Surrogate-model predictions

Within ML-r2SCAN+rVV10, the (100) Mg3Hg4Te3 surface (space group No. 218) is found to have a surface energy σ of 0.4 J/m^2.
The (010) surface of Fr2BaAu4 (space group Pmma) was studied in ML-r2SCAN, where its surface energy σ equals 0.2 J/m^2.